Output of a DFT surrogate for possibly hypothetical materials

1. Ra2ZnWO6 (P31m): ML-r²SCAN estimated Eg^dir 3.49 eV
2. Ag2Cu3PbF12 (R-3m): ML-r2SCAN+U estimated Eg^dir 0.64 eV
3. Na9Tl3NiCo7W6O32 (P1): ML-r2SCAN+U estimated Eg^dir 1.58 eV
4. Ba3TbYS6 (R-3c): ML-HSE06 (remark: 4f levels left out) estimated Eg^dir 3.34 eV